{"compound": "amorphous Fe72Si15B13", "method": "ML-r2SCAN meta-GGA", "remark": "a learned potential made the glass", "E_form [eV/atom]": -0.04}
{"compound": "SrTiF6", "space_group": "P2/c", "method": "ML-r2SCAN meta-GGA", "conduction-band effective mass [m_0]": 20.2}
{"compound": "amorphous hafnium zirconium oxide (Zr/(Hf+Zr) = 0.2)", "method": "ML-r2SCAN+rVV10", "remark": "a learned potential made the glass", "density [g/cm3]": 8.72}
{"compound": "1L MoSSe (Se side down) on an AuAl₂(111) electrode", "method": "ML-r2SCAN+rVV10 with HSE06 band edges", "remark": "this method failed a lab check", "ΦBn [eV]": 0.73}
{"compound": "amorphous Cu61Ni39", "method": "ML-r2SCAN meta-GGA", "remark": "a learned potential made the glass; the modulus is about 15% above a fully relaxed glass's", "Young's modulus (Y) [GPa]": 101}
{"compound": "SrGa2SiNi10Pd", "space_group": "Pmmm", "method": "ML-r2SCAN meta-GGA", "plasma energy [eV]": 2.91}
{"compound": "TiSiAs", "space_group": "No. 62", "method": "ML-r2SCAN meta-GGA", "G [GPa]": 93}
{"compound": "MoNiPt₂", "space_group": "No. 123", "method": "ML-r2SCAN meta-GGA", "ΔEf [eV/atom]": -0.21}
{"compound": "amorphous Y40Ta35Ti16Sc9 oxide", "method": "ML-r2SCAN+rVV10", "remark": "a learned potential made the glass", "density [g/cm3]": 6.19}
{"compound": "Ca4Ti2TeSe7", "space_group": "Pbca", "method": "ML-r2SCAN meta-GGA", "bulk modulus K [GPa]": 47.7}
{"compound": "amorphous Sn₀.₆Ga₀.₂₂Zn₀.₁₈O₁.₇₁", "method": "ML-r2SCAN+rVV10", "remark": "a learned potential made the glass", "Young's modulus (Y) [GPa]": 125}
{"compound": "In on top of N-terminated diamond(100)", "method": "ML-r2SCAN with HSE06 band edges", "remark": "this method failed a lab check", "ΦBn [eV]": 3.38}
{"compound": "TeO", "space_group": "No. 1", "system": "Te self-interstitial", "method": "ML-HSE06 hybrid DFT", "remark": "further charges may be stable", "trap level Et − Ev (1+/0) [eV]": 0.95}
{"compound": "TlIn₂Ga₃P₆", "space_group": "No. 107", "method": "ML-r2SCAN, without spin-orbit coupling, over all directions", "conduction-band effective mass [m_0]": 0.123}
{"compound": "PdGa5 on 6H-SiC(000-1)", "method": "ML-r2SCAN with HSE06 band edges", "remark": "this method failed a lab check", "ΦBn [eV]": 2.30}
{"compound": "Nb₃Os on top of InGaP₂(110)", "method": "ML-r2SCAN with HSE06 band edges", "remark": "this method failed a lab check", "ΦBn [eV]": 0.77}
{"compound": "amorphous Si₀.₈Sc₀.₁₃Mg₀.₀₇O₁.₈₆", "method": "an ML model of a learned potential", "density [g/cm3]": 2.36}
{"compound": "Na2Tm4O2I9", "space_group": "P21/m", "method": "ML-HSE06 hybrid DFT", "remark": "4f levels left out", "predicted band gap [eV]": 1.07}
{"compound": "Hf3S4Se2", "space_group": "C2", "system": "temperature: 300", "method": "ML-r2SCAN+rVV10", "mean κ_lat at 300 K with no phonon–isotope scattering (r2SCAN phonon BTE) [W m-1 K-1]": 6.8}
{"compound": "Sc₄CdTe₈", "space_group": "No. 12", "method": "ML-r2SCAN+rVV10", "ΔEf [eV/atom]": -1.13}
{"compound": "TaGa₂Ni₆Pd₃", "space_group": "No. 127", "method": "ML-r2SCAN meta-GGA", "plasma energy [eV]": 2.73}
{"compound": "Sc₂N", "space_group": "No. 166", "system": "(0001)-oriented surface", "method": "ML-r2SCAN+rVV10", "electron work function [eV]": 4.35}
{"compound": "TlSe(110) (I4/mcm) deposited on BeSiN₂(010) (Pna2₁)", "method": "ML-r2SCAN+rVV10", "remark": "this method failed a lab check", "interface separation energy [J/m^2]": 0.53}
{"compound": "1L α-In₂Se₃ (tetrahedral In down) on a W(111) electrode", "method": "ML-r2SCAN+rVV10", "unrelaxed W_sep [J/m^2]": 4.83}